Estimated by a model fitted to DFT

ML-HSE06 run on monoclinic HfO2, tantalum replacing a hafnium atom next to an extra, interstitial iron atom (remark: shallow levels aren't counted) finished: E(-2/-3) − E_VBM = 5.68 eV
estimated HSE06 run on 4H-SiC (P63mc), Cl_Si-N_i pair (remark: shallow levels aren't counted) finished: transition level above valence band (0/-1) = 2.52 eV
ML-HSE06 run on θ-Al2O3, C-on-O substitution and substitutional C on the O site on neighbouring sites (remark: shallow levels aren't counted) finished: transition level above valence band (0/-1) = 4.45 eV
ML-estimated HSE06 run on HfZrO4 (Pc), nearest-neighbor pair of a Fe atom at an interstitial site and an Y_Zr substitution, an ordered alloy (remark: shallow levels aren't counted) finished: thermodynamic charge transition level (+2/+1) from the valence band = 2.02 eV
ML-predicted HSE06 run on wurtzite GaN (P63mc), empty Ga lattice site immediately neighbouring Cl at a site normally held by N (remark: shallow levels aren't counted) finished: E(0/-1) − E_VBM = 1.56 eV
surrogate HSE06 run on β-Si3N4, nearest-neighbor pair of a Si_i interstitial and an extra, interstitial Be atom (remark: shallow levels aren't counted) finished: position of the +2/+1 level above the VBM = 2.38 eV